Estimates from a network trained on simulations for known or invented materials

At the ML-r2SCAN+rVV10 level, Al8TeSe8S3 in C2 shows a Debye temperature Θ$_{D}$ based on the mean phonon frequency ⟨ω⟩ of 435 K.